crystal  symmetry  case  functional  remark  result
TmGaS3  Ama2  neutral S vacancy, S-rich  ML-HSE06+D3  -  formation energy E_f 2.97 eV
In0.9375Ga0.0625As0.875Sb0.125/MgSe0.25Te0.75 heterostructure (substrate: In0.125Al0.875Sb(001))  -  -  ML-HSE06+SOC  this method failed a lab check  ΔEc (MgSe0.25Te0.75 relative to In0.9375Ga0.0625As0.875Sb0.125) 1.72 eV
K4AuOBr  I4mm  -  ML-r2SCAN+rVV10  -  average electron effective mass 0.53 m₀
NbSe2/ML WSSe (Se side down) contact  -  -  ML-r2SCAN+rVV10  -  unrelaxed work of adhesion 0.32 J/m2
MgHf2O5  Cmcm  Li on Mg's site, in the growth that favours it most  ML-r2SCAN with HSE06 band edges  further charges may be stable  energy of defect formation with the Fermi level at the gap centre -0.05 eV
In0.9375Ga0.0625As/In0.375Ga0.625Sb heterostructure (substrate: AlAs(001))  -  -  ML-HSE06+SOC  this method failed a lab check  ΔEv (In0.9375Ga0.0625As relative to In0.375Ga0.625Sb) -0.93 eV
La7Pt2Ge2  Imm2  -  ML-r²SCAN  -  E_form -0.85 eV per atom
I41md NbAs(001) on I41/amd SrCu2O2(100)  -  -  ML-r2SCAN+rVV10  this method failed a lab check  work of separation 2.46 J/m2
BaSr2O2Br2  R-3c  -  ML-r²SCAN  -  static dielectric constant ε0 10.2
VN(100)/ML SnS contact  -  -  ML-r2SCAN+rVV10 with HSE06 band edges  this method failed a lab check  φBn 0.60 eV
K(110)/NdB6(111) interface  -  -  ML-r2SCAN+rVV10  this method failed a lab check  work of separation 0.72 J/m2
AgAu2GeS4  I222  -  ML-r2SCAN+rVV10  -  E_form -0.15 eV per atom
Be6TiGe2O12  P-1  -  ML-r²SCAN  -  static dielectric constant ε0 9.8
Y22.6Al10.9Si5.4O61.1 glass  -  -  an ML model of a learned potential  -  density 4.27 g/cm3
BiTaTcO6  Pna21  (110) surface plane  ML-r²SCAN  -  ionization potential 4.88 eV
GaAs0.4375P0.5625/In0.0625Al0.875Ga0.0625P heterostructure (substrate: GaAs(001))  -  -  ML-HSE06+SOC  this method failed a lab check  ΔEc (In0.0625Al0.875Ga0.0625P relative to GaAs0.4375P0.5625) -0.48 eV